compound & theory & remark & formation energy E$_{f}$ [eV/atom] \\
\hline
amorphous Si$_{27.2}$La$_{6.7}$Al$_{3.4}$O$_{48.9}$N$_{13.8}$ & ML-r2SCAN meta-GGA & a learned potential made the glass & -2.62 \\
amorphous Ge28Si19Se27Te26 & ML-r2SCAN+D3 & a learned potential made the glass & -0.06 \\